Machine-learning estimates, not calculations

I4/mcm Mo2B(101) on top of P63/mmc Cd(0001) by ML-estimated r²SCAN+rVV10 → W_sep 2.27 J/m^2
Rh(111) on TeO2(101) (paratellurite structure) by ML-estimated r²SCAN+rVV10 (remark: this method failed a lab check: a work of adhesion's change between two substrates) → W_sep 1.17 J/m^2
Pm-3m ScAl3(110) on top of P4/nmm BiOI(001) by ML-estimated r²SCAN+rVV10 (remark: this method failed a lab check: work of separation) → W_sep 0.54 J/m^2
Fm-3m YB12(111) on top of P63/mmc Ta2AlC(0001) by ML-estimated r²SCAN+rVV10 → W_sep 8.14 J/m^2
NiGe(210) (MnP structure) with a CoAl(110) overlayer by ML-estimated r²SCAN+rVV10 (remark: this method has passed no lab check, and failed one on pairs that react) → W_sep 2.79 J/m^2
P21/c Pd7Se2(001) on P2/c YTaO4(001) by ML-estimated r²SCAN+rVV10 (remark: this method failed a lab check: work of separation) → W_sep 0.81 J/m^2
R-3m Y2C(0001) on top of P-4m2 InGaSb2(001) [zincblende (100)] by ML-estimated r²SCAN+rVV10 (remark: this method failed a lab check: work of separation) → W_sep 2.14 J/m^2
Fm-3m HoTe(100) on P-62m TaN(11-20) by ML-estimated r²SCAN+rVV10 → W_sep 1.8 J/m^2